Properties predicted by machine learning for real and hypothetical materials:

Calculations on the interface between Ir<sub>3</sub>Tc and HfSiO<sub>4</sub> with ML-DFT-r2SCAN (remark: a learned potential made the glass) yield a W<sub>sep</sub> (unrelaxed) of 1.1 J/m2.
With ML-r²SCAN and HSE06, we obtain for NiTiF<sub>6</sub> [R-3] a high-frequency dielectric constant of 2.5.
Calculations on Cs<sub>2</sub>TeI<sub>6</sub> (cesium tellurium iodide) [R-3] with ML-DFT-HSE06 yield an estimated band gap of 2.4 eV.
Calculations on SrCaGa3 [Cmcm] with ML-DFT-r2SCAN yield an intraband plasma frequency of 3.2 eV.
Calculations on PbSnO3/YIn0.75Lu0.25O3 on LaInO3(001) with an ML model of a dielectric-dependent hybrid with spin–orbit coupling (remark: this method failed a lab check) yield a conduction band offset of YIn<sub>0.75</sub>Lu<sub>0.25</sub>O<sub>3</sub> with respect to PbSnO<sub>3</sub> of 1.7 eV.
With ML-r²SCAN+rVV10 with HSE06 band edges, we obtain for the trigonal CaMg<sub>2</sub>Bi<sub>2</sub>(10-11)/cubic CaSnO<sub>3</sub>(110) interface a valence band offset of CaMg<sub>2</sub>Bi<sub>2</sub> with respect to CaSnO<sub>3</sub> of 3.8 eV.
With an ML model of a learned potential, we obtain for amorphous Al65Sc35 oxide a density (d) of 3.3 g/cc.
Calculations on orthorhombic Ir<sub>3</sub>Si<sub>4</sub>(100) on top of cubic GaP(110) with ML-r²SCAN+rVV10 with HSE06 band edges (remark: this method failed a lab check) yield a Schottky barrier to the conduction band of 1.3 eV.
With ML-r²SCAN+rVV10 with HSE06 band edges, we obtain for the cubic InAs(110)/trigonal SiO<sub>2</sub>(10-10) interface a valence band offset of InAs with respect to SiO<sub>2</sub> of 3.5 eV.
With an ML model of the study of adsorption in HSE06+D4 (starting from r²SCAN's structures), we obtain for the (110) surface plane of Nb<sub>3</sub>Y<sub>2</sub>N [P4<sub>1</sub>32] a HSE06-D4 E<sub>ad</sub> of N of -2.9 eV.
Calculations on the (210) surface of Mn3Ge [Pm-3n] with ML-DFT-PBEsol yield a workfunction of 4.5 eV.
Calculations on Rb<sub>2</sub>AlCd<sub>2</sub>Cl<sub>9</sub> [P-1] with ML-r²SCAN+rVV10 yield a ΔH<sub>f</sub> of -1.8 eV atom⁻¹.
With ML-r²SCAN+rVV10, we obtain for amorphous Al<sub>2</sub>O<sub>3</sub>-La<sub>2</sub>O<sub>3</sub>-GeO<sub>2</sub>-SiO<sub>2</sub> (27.4 mol% GeO<sub>2</sub>, 16.9 mol% La<sub>2</sub>O<sub>3</sub> and 11.3 mol% SiO<sub>2</sub>, balance Al<sub>2</sub>O<sub>3</sub>) (remark: a learned potential made the glass) a formation energy per atom of -3.1 eV atom⁻¹.
With ML-r²SCAN+rVV10, we obtain for amorphous Ge<sub>18</sub>Sb<sub>17</sub>Se<sub>65</sub> (remark: a learned potential made the glass) a mass per unit volume of 4.6 g/cc.
Calculations on the Ti<sub>0.9</sub>Ge<sub>0.1</sub>O<sub>2</sub>/GaN heterojunction with ML-r²SCAN with hybrid band edges (remark: a learned potential made the glass; this method failed a lab check) yield a conduction-band offset ΔE<sub>c</sub> (barrier for electrons) of 0.7 eV.
With ML-DFT-r2SCAN, we obtain for SbNi<sub>4</sub>Ce [P6/mmm] a resistivity ρ at 300 K of 46 μΩ-cm.
Calculations on Si<sub>2</sub>Pd<sub>2</sub>Se<sub>3</sub>S<sub>3</sub> [P-1] with ML-DFT-HSE06 yield an estimated band gap of 2.0 eV.
Calculations on the IrGa/AlN(0001) contact with ML-r²SCAN with HSE06 band edges (remark: this method failed a lab check) yield a Schottky barrier to the conduction band of 2.8 eV.
Calculations on the Mo<sub>3</sub>Si/GaAs(110) contact with ML-DFT-r2SCAN yield an interface energy of 1.6 J/m2.
With ML-DFT-r2SCAN, we obtain for MgAl<sub>6</sub>Ge<sub>2</sub>Pd<sub>11</sub> [R3m] a bulk modulus of 152 GPa.
With ML-r²SCAN+rVV10, we obtain for Mg<sub>5</sub>Rh<sub>6</sub>Sb [Immm] a bulk modulus of 146 GPa.
With an ML model of the study of adsorption in HSE06+D4 (starting from r²SCAN's structures), we obtain for the (110) surface of AuNiGa2 [Fm-3m] a HSE06-D4 E<sub>ad</sub> of S of -1.1 eV.
Calculations on amorphous Sb<sub>18</sub>Sn<sub>17</sub>Te<sub>65</sub> with ML-r²SCAN+rVV10 (remark: a learned potential made the glass) yield a mass per unit volume of 6.0 g/cc.
With ML-DFT-r2SCAN, we obtain for the (001) surface of C16H12N2S4 [P-1] a surface energy γ of 0.0 J/m2.